However they are worded, all statements below give machine-learned estimates of the named method's results, not calculations or measurements. Some random noise has been added.

The ML-predicted r2SCAN+rVV10 number for the interfacial work of separation (both surfaces relaxed, impurity retained by the one that binds it more strongly) of lithiophosphate-type Li3PO4(110) coated with Co(0001), with an amount of O equivalent to 0.31 ML at the boundary (remark: this method failed a lab check: a work of adhesion's change between two substrates) is about 0.5 J/m2.
We report the ML-predicted r2SCAN+rVV10 interfacial work of separation for the Al3Sc(111)-on-rutile-type IrO2(110) interface carrying 10.0 atoms of Cl per square nanometre (remark: this method has passed no lab check, and failed one on pairs that react) as about 2.6 J/m2.
Result for an interface holding 8.9 atoms/nm² of Zr between Sn(100) and rock salt-type SrO(110) (remark: this method failed a lab check: a work of adhesion's change between two substrates), ML-predicted r2SCAN+rVV10 level, relaxed interfacial work of separation: 1.8 J/m².
For reference, the ML-predicted r2SCAN+rVV10 impurity-modified work of separation for Tl(0001) on B-ended CuAl2-type W2B(001) with 1.1e15 atoms/cm² of O where the two meet (remark: this method has passed no lab check, and failed one on pairs that react) is about 0.9 J/m².
Question: For the interface between Mo(110) and TaN-ended Ta2N(11-21) (ε-Fe2N structure) containing Ti at a coverage of 0.75 ML (remark: this method has passed no lab check, and failed one on pairs that react), what is the interfacial work of separation in ML-predicted r2SCAN+rVV10? Answer: 4.77 J/m².
With ML-predicted r2SCAN+rVV10, the work of separation for the Tl(0001)/Zr-ended Zr2SnC(0001) (211 MAX structure) junction incorporating H at an areal density of 8.7 nm^-2 (remark: this method has passed no lab check, and failed one on pairs that react) is 1.2 J/m².
Q: What is the ML-predicted r2SCAN work of separation (relaxed separated slabs minus the joined interface, per unit area, with the impurity on its preferred side) for S-ended Ti2SC(0001) (211 MAX structure) coated with Pd(111), with 1.6 F atoms per square nanometre at the boundary (remark: not checked against measurements)? A: about 0.8 J/m².
Next is the Mo(110)/HfO2(111) (baddeleyite structure) boundary decorated with 2.1e14 O atoms per square centimetre (remark: this method failed a lab check: a work of adhesion's change between two substrates), where ML-predicted r2SCAN+rVV10 puts the relaxed separation energy per unit area at 1.65 J/m².
Question: For B-ended MoB2(0001) (rhombohedral MoB2 structure) coated with Na(110), with 8.5 atoms of B per square nanometre at the boundary (remark: this method has passed no lab check, and failed one on pairs that react), what is the film-substrate work of separation (including relaxation, with the impurity remaining on the surface where it is more stable) in ML-predicted r2SCAN+rVV10? Answer: about 1.8 J/m².
In ML-predicted r2SCAN, the relaxed work of adhesion associated with Ni(001) on TiO2-ended BaTiO3(001) (cubic perovskite structure) with B at 12.6 atoms per nm² trapped beneath the film (remark: not checked against measurements) is 2.2 J/m².
The work of separation (relaxed separated slabs minus the joined interface, per unit area, with the impurity on its preferred side) obtained with ML-predicted r2SCAN+rVV10 for the Pd(111)/polar orthorhombic hafnia-type HfO2(210) boundary decorated with 7.9e14 S atoms per square centimetre (remark: this method failed a lab check: a work of adhesion's change between two substrates) is 0.7 J/m2.
For the CuAu(101)/C40-type TaSi2(11-21) interface with F at 9.6 atoms per nm² (remark: this method has passed no lab check, and failed one on pairs that react), we find the ML-predicted r2SCAN+rVV10 work of separation (relaxed, with the impurity staying on whichever surface gives the lower energy) to be about 0.3 J/m².
For reference, the ML-predicted r2SCAN+rVV10 relaxed separation work (lower of the values for leaving the impurity on the film or on the substrate) for Ga(010) on molybdenum disilicide-type WSi2(001) with P at 0.20 monolayer coverage between them (remark: this method has passed no lab check, and failed one on pairs that react) is 1.7 J/m².
